At the ML-HSEsol level, Ga2AlAsP3H3 [Cmc21] (remark: without LO-TO splitting) shows a top optical phonon of 2385 cm-1.

At the ML-r2SCAN level, ordered In0.5Ga0.5Cl3 [#63] shows a bulk modulus of 10.3 GPa.